Estimates for ideal, clean interfaces

1. cubic Pd(111)/cubic InP(110): ML-estimated r2SCAN+rVV10 (remark: this method failed a lab check: work of separation) W_sep 2.58 J m-2